# Surrogate-model predictions for possibly hypothetical materials (not calculations)

With ML-r²SCAN shifted to the HSE06 gap, we obtain for lanthanum fluoride selenide (LaSeF) [P63/mmc] a photon energy at which the direct absorption coefficient reaches 1 μm⁻¹ of 2.8 eV.
Calculations on FeLuO6Sr2 [Fm-3m] with ML-r²SCAN shifted to the HSE06 gap yield a photon energy at which the direct absorption coefficient reaches 1 μm⁻¹ of 2.5 eV.
Calculations on CaO5Ti2 [P-1] with ML-r²SCAN shifted to the HSE06 gap yield a photon energy at which the direct absorption coefficient reaches 1 μm⁻¹ of 4.4 eV.
Calculations on LaLi3S3 [R-3] with ML-r²SCAN shifted to the HSE06 gap yield a photon energy at which the direct absorption coefficient reaches 1 μm⁻¹ of 4.2 eV.
With ML-r²SCAN+rVV10 shifted to the HSE06 gap, we obtain for RbMnBi [P4/nmm] a photon energy at which the direct absorption coefficient reaches 1 μm⁻¹ of 1.3 eV.
With ML-r²SCAN+rVV10 shifted to the HSE06 gap, we obtain for Cs2I12K5Rb5 [P-3m1] a photon energy at which the direct absorption coefficient reaches 1 μm⁻¹ of 4.8 eV.
With ML-r²SCAN+rVV10 shifted to the HSE06 gap, we obtain for AlBr4I2Y [P-1] a photon energy at which the direct absorption coefficient reaches 1 μm⁻¹ of 4.2 eV.
Calculations on B18NaNpO9Sr2 [P1] with ML-r²SCAN shifted to the HSE06 gap yield a photon energy at which the direct absorption coefficient reaches 1 μm⁻¹ of 1.7 eV.
Calculations on H6IrK3 [Fm-3m] with ML-r²SCAN shifted to the HSE06 gap yield a photon energy at which the direct absorption coefficient reaches 1 μm⁻¹ of 5.2 eV.
With ML-r²SCAN shifted to the HSE06 gap, we obtain for Cu2PS4Zn [Pmn21] a photon energy at which the direct absorption coefficient reaches 1 μm⁻¹ of 2.4 eV.
With ML-r²SCAN+rVV10 shifted to the HSE06 gap, we obtain for CsRbAuCl [R3m] a photon energy at which the direct absorption coefficient reaches 1 μm⁻¹ of 3.6 eV.
Calculations on YBiBr6 [C2] with ML-r²SCAN+rVV10 shifted to the HSE06 gap yield a photon energy at which the direct absorption coefficient reaches 1 μm⁻¹ of 4.4 eV.